# ML estimates for known or invented materials (not calculations)

crystal, symmetry, theory, average volume per atom [A^3/atom]
Ca2NiPdO5, Cmc21, ML-r2SCAN+U, 12